{"formula": "O₆Bi₃P", "sg": "P2₁/c", "xc": "ML-HSE06 hybrid DFT", "predicted band gap Eg [eV]": 3.27}
{"formula": "BaV7SeO17", "sg": "Pbcn", "case": "O and Se on each other's sites, charge: 0", "xc": "ML-r2SCAN+U", "antisite pair formation energy (nearby sites) [eV]": 3.39}
{"formula": "CaAl₂SnO₆", "sg": "R3", "xc": "ML-HSE06 hybrid DFT", "electronic contribution to the dielectric constant": 3.36}
{"formula": "BaYAgS₃", "sg": "Cmcm", "case": "(041) surface, from the bulk band edges", "xc": "ML-r2SCAN+rVV10", "VBM depth below vacuum [eV]": 5.20}
{"formula": "PdHf6Mo11O48", "sg": "Cm", "xc": "ML-HSE06 hybrid DFT", "predicted band gap Eg [eV]": 2.45}
{"formula": "Na(110) on SrSnO₃(001)", "xc": "ML-r2SCAN+rVV10 with HSE06 band edges", "Schottky barrier height for electrons [eV]": -0.16}
{"formula": "CuZn3InS5", "sg": "Cm", "xc": "ML-GW (G₀W₀@r2SCAN)", "predicted band gap Eg [eV]": 1.28}
{"formula": "Ca₃Y₁₅P₂Se₁₆", "sg": "Immm", "xc": "ML-r2SCAN meta-GGA", "bulk resistivity at room temperature [uOhm cm]": 34.5}
{"formula": "GaSnF₇", "sg": "C222₁", "case": "Br substitutional on F", "xc": "ML-r2SCAN with HSE06 band edges", "remark": "further charges may be stable", "(+1/0) level relative to the valence band maximum [eV]": 2.16}
{"formula": "C₁₅H₉Cl₂NO₃", "sg": "P1̄", "xc": "ML-r2SCAN and r2SCAN+rVV10", "electronic contribution to the dielectric constant": 3.19}
{"formula": "La₇ScW₁₂O₄₈", "sg": "R3", "xc": "ML-HSE06 hybrid DFT", "εs": 7.5}
{"formula": "V₃Pd/a-Al₂O₃ stack, interfacial oxygen 7 nm⁻²", "xc": "ML-r2SCAN meta-GGA", "remark": "a learned potential made the glass; this method failed a lab check", "WF_eff [eV]": 4.64}
{"formula": "KMn₃CoTe₃S₂", "sg": "Pna2₁", "xc": "ML-r2SCAN meta-GGA", "isotopically pure average lattice thermal conductivity at 300 K (r2SCAN, BTE) [W m⁻¹ K⁻¹]": 0.55}
{"formula": "1L-GeS/In(101)", "xc": "ML-r2SCAN+rVV10", "unrelaxed work of separation W_sep [J/m²]": 0.49}
{"formula": "amorphous Si53Al33Y9Ta5 oxide", "xc": "ML-r2SCAN meta-GGA", "remark": "a learned potential made the glass", "formation energy [eV/atom]": -3.05}
{"formula": "Th₈Po₃N", "sg": "P2/m", "case": "(010) surface", "xc": "ML-r2SCAN meta-GGA", "surface energy σ [J/m²]": 0.84}
{"formula": "Ba₇In(BO₃)₆", "sg": "R3̄", "xc": "ML-r2SCAN meta-GGA", "remark": "without LO-TO splitting", "ω_max(Γ) [1/cm]": 1252}
{"formula": "SmPuNi2Mo", "sg": "R3", "xc": "ML-r2SCAN meta-GGA", "E_f [eV/atom]": -0.14}
{"formula": "CoVO4", "sg": "P-1", "xc": "ML-r2SCAN meta-GGA", "G [GPa]": 66}
{"formula": "V8Ti25Sn15", "sg": "I422", "case": "neutral Ti vacancy, Ti-rich", "xc": "ML-r2SCAN meta-GGA", "defect formation enthalpy ΔHf [eV]": 0.35}
{"formula": "amorphous Ta₁₀B₄₃C₂₄H₂₃ (at.%, mass density 1.457 g cm⁻³)", "xc": "ML-r2SCAN+rVV10", "remark": "a learned potential made the glass", "tensile modulus [GPa]": 92}
{"formula": "grossite CaAl₄O₇", "case": "C substitutional on O", "xc": "ML-r2SCAN with HSE06 band edges", "remark": "further charges may be stable", "(0/−1) level relative to the valence band maximum [eV]": 3.12}
{"formula": "H30C29S3NO5", "sg": "P21/c", "xc": "ML-r2SCAN+rVV10", "predicted band gap Eg [eV]": 0.53}
{"formula": "AuCuSe", "sg": "Cmcm", "case": "(010) surface", "xc": "ML-r2SCAN meta-GGA", "VBM depth below vacuum [eV]": 5.09}
{"formula": "CaMnVSbPt2O13", "sg": "Cc", "xc": "ML-r2SCAN+U", "mh* [m_0]": 6.2}
{"formula": "TaMnIrGa", "sg": "F-43m", "xc": "ML-r2SCAN meta-GGA", "predicted band gap Eg [eV]": 0.20}
{"formula": "CaPdP₂O₇", "sg": "Imma", "case": "(001) surface, from the bulk band edges", "xc": "ML-r2SCAN meta-GGA", "VBM depth below vacuum [eV]": 6.24}
{"formula": "a-Ca₀.₉Si₀.₁O₁.₀₅/GaN", "xc": "ML-r2SCAN with hybrid band edges", "remark": "a learned potential made the glass; this method failed a lab check", "electron tunneling barrier [eV]": 1.36}
{"formula": "LuCrZn4", "sg": "Pbam", "xc": "ML-r2SCAN+rVV10", "predicted band gap Eg [eV]": 0.00}
{"formula": "InAlO3", "sg": "R-3", "case": "N on O's site", "xc": "ML-HSE06 hybrid DFT", "remark": "further charges may be stable", "(+1/0) level relative to the valence band maximum [eV]": 1.31}
{"formula": "TiIr₄Al₅", "sg": "P4/mmm", "xc": "ML-r2SCAN meta-GGA", "E_f [eV/atom]": -0.96}
{"formula": "Ca₂Sn₂AsPO", "sg": "P3₁", "xc": "ML-r2SCAN+rVV10", "predicted band gap Eg [eV]": 0.79}